{"formula": "BaSr3Ca4B48", "sg": "R-3m", "xc": "ML-r2SCAN", "modulus of elasticity in shear [GPa]": 139}
{"formula": "BaMg3Cr2", "sg": "Fmm2", "xc": "ML-r2SCAN", "modulus of elasticity in shear [GPa]": 18.9}
{"formula": "BaSrIn5Ga3Se11", "sg": "P-1", "xc": "ML-r2SCAN", "modulus of elasticity in shear [GPa]": 17.2}
{"formula": "NbRh5Se", "sg": "P4/mmm", "xc": "ML-r2SCAN", "modulus of elasticity in shear [GPa]": 101}